- Mg2CdSnLi2S2 (C2): ML-r²SCAN directionally averaged lattice thermal conductivity κl at 300 K for a monoisotopic composition (Peierls–Boltzmann equation, r2SCAN) 2.1 W/mK
- Ba2Ni3F10 (C2/m), at 300 K: ML-r²SCAN lattice thermal conductivity κ_pure of isotopically pure material 1.6 W/mK
- Cu₂ZnTiS₄ (No. 82), temperature: 300: ML-r²SCAN directionally averaged lattice thermal conductivity κl at 300 K for a monoisotopic composition (Peierls–Boltzmann equation, r2SCAN) 5 W/mK
- LiCaAs (No. 62): ML-r2SCAN+rVV10 directionally averaged lattice thermal conductivity κl at 300 K for a monoisotopic composition (Peierls–Boltzmann equation, r2SCAN) 5 W/mK
- CdSe (No. 181): ML-r2SCAN+rVV10 directionally averaged lattice thermal conductivity κl at 300 K for a monoisotopic composition (Peierls–Boltzmann equation, r2SCAN) 1.5 W/mK
- K4TcO5 (I4): ML-r²SCAN directionally averaged lattice thermal conductivity κl at 300 K for a monoisotopic composition (Peierls–Boltzmann equation, r2SCAN) 1.4 W/mK
- Cu₂Nb₂S₇ (No. 15), at 300 kelvin: ML-r²SCAN lattice thermal conductivity κ_pure of isotopically pure material 2.7 W/mK
- NpSi₂As₂S₂ (No. 164), temperature: 300: ML-r2SCAN+D4 directionally averaged lattice thermal conductivity κl at 300 K for a monoisotopic composition (Peierls–Boltzmann equation, r2SCAN) 20 W/mK